Estimated by a model fitted to DFT

With surrogate HSE06, we obtain for the Al_Hf-N_i complex in monoclinic HfO2 (remark: shallow levels aren't counted) a transition level above valence band (-2/-4) of 4 eV. Calculations on interstitial iodine diffusion in GaAs [F-43m] (zinc-blende, charge +1) with ML-HSE06 yield a kinetic barrier to long-range diffusion of 1.24 eV. Calculations on a complex of the P_Ga substitutional defect and substitutional Zn on the Ga site at nearest-neighbour separation in β-Ga2O3 with ML-predicted HSE06 yield an energy released by the reaction P_Ga(+2) + Zn_Ga(0) → P_Ga–Zn_Ga(+2) of 0.44 eV. Calculations on a Mn atom at an interstitial site beside a Li_Al substitution in wurtzite AlN with surrogate HSE06 (remark: shallow levels aren't counted) yield an energy of the +1/0 transition above the valence band top of 1.64 eV. Calculations on P migration by the interstitial mechanism in MgO [Fm-3m] (rock-salt, charge +5) with ML-predicted r2SCAN yield a migration barrier of 3.33 eV. With ML-HSE06, we obtain for Al at a site normally held by Hf directly beside the N_i defect in HfZrO4 [Pc] (an ordered alloy) (remark: shallow levels aren't counted) a ε(+1/0) above the valence band maximum of 2.58 eV. With estimated HSE06, we obtain for a nearest-neighbor pair of a H interstitial and interstitial Be in α-quartz SiO2 [P3221] a binding energy (positive if they attract) (Be_i(+2) + H_i(+1) → Be_i–H_i(+3)) of -1.71 eV. With estimated HSE06, we obtain for the first-neighbour pair formed by a vacancy on the Zr sublattice and B at a site normally held by Zr in monoclinic ZrO2 a E_B (neutral) of 1.16 eV. With ML-predicted hybrid DFT (HSE06), we obtain for an iron dopant on a gallium site next to vanadium in an interstitial position in wurtzite GaN (remark: shallow levels aren't counted) a transition level ε(+3/+2) measured from the VBM of 0.39 eV. With ML-predicted HSE06, we obtain for one N atom in place of a host Si atom as a nearest neighbour of one Zn atom in place of a host Si atom in 4H-SiC a reaction energy gain for N_Si(+1) + Zn_Si(-1) → N_Si–Zn_Si(0) of 1.1 eV. With ML-predicted HSE06, we obtain for a complex of Be at a Ge site and the O vacancy in quartz-type GeO2 (remark: shallow levels aren't counted) a +1/0 level below the conduction band minimum of 3.68 eV. Calculations on N replacing an O atom paired with a Na atom at an interstitial site in hexagonal La2O3 with surrogate HSE06 yield a binding energy (positive if they attract) (N_O(+5) + Na_i(+1) → N_O–Na_i(+6)) of -0.2 eV. With ML-predicted HSE06, we obtain for a nearest-neighbor pair of interstitial Fe and a La atom occupying a B site in bulk hexagonal BN (remark: shallow levels aren't counted) a distance of the -1/-2 level below the conduction band of 0.14 eV. Calculations on a single Mo atom replacing In paired with one Ag atom in place of a host In atom at nearest-neighbour distance in bixbyite In2O3 with ML-HSE06 yield a binding energy for Ag_In(0) + Mo_In(+3) → Ag_In–Mo_In(+3) of 0.47 eV. With ML-HSE06, we obtain for the nearest-neighbour pair of Fe at a site normally held by In and the In vacancy in InGaZnO4 [P2/m] (an ordered alloy) (remark: shallow levels aren't counted) a transition level above valence band (+1/0) of 0.51 eV. With ML-HSE06, we obtain for Re on Zn's site next to Y on Zn's site in zinc-blende ZnS a binding energy for all-neutral constituents of 0.96 eV.